A fitted model's guesses for real and hypothetical materials (not first-principles results)

Zr5Mn19P12 [P-62m], (10-10) surface by ML-RPBE -> E$_{ads}$(H) from RPBE -0.95 eV